junction between In₀.₈₇₅Ga₀.₁₂₅As₀.₄₃₇₅P₀.₅₆₂₅ and In₀.₁₂₅Al₀.₁₈₇₅Ga₀.₆₈₇₅As₀.₇₅Sb₀.₂₅ on a (001) GaAs substrate; ML-HSE06+SOC (remark: this method failed a lab check); valence band discontinuity ΔE_v (positive if higher in In₀.₈₇₅Ga₀.₁₂₅As₀.₄₃₇₅P₀.₅₆₂₅) -0.37 eV
BiGeRhO₆ (space group P4₂nm, no. 102); ML-HSE; estimated band gap E_g 0.60 eV